# A fitted model's guesses for known or invented materials

1L InSe supported on Ti2CCl2 | ML-r²SCAN+rVV10 with HSE06 band edges (remark: this method failed a lab check) | E_c − E_F at the interface: 0.7 eV